This document contains no calculations or measurements, only machine-learned estimates of what each named method would give. Some random noise has been added.

The pair binding energy (energy cost of separating the pair) for neutral defects for Pt_Hf–Co_Hf in zircon-type HfSiO4, according to surrogate HSE, is 1.6 eV.
Question: For a Ni_i-Si_Ga pair in gallium arsenide, what is the binding energy of the complex (positive = bound) for neutral defects in surrogate HSE? Answer: 0.4 eV.
The surrogate HSE result for the E$_b$ for neutral pair from neutral constituents (positive if bound) of interstitial Pt adjacent to a substitutional As impurity at the Y site in cubic yttrium sesquioxide is 2.3 eV.
The association energy (neutral pair from neutral constituents, isolated defects minus complex) that surrogate HSE assigns to a pair made of Ag incorporated on the Al sublattice and Se incorporated on the O sublattice in alpha-aluminium oxide is 1.65 eV.
Within the surrogate HSE approximation, the binding energy (positive if they attract) (between neutral defects) for a C–Ag defect pair (C<sub>i</sub>–Ag<sub>In</sub>) in bixbyite indium(III) oxide (Ia-3) takes the value about 2.2 eV.
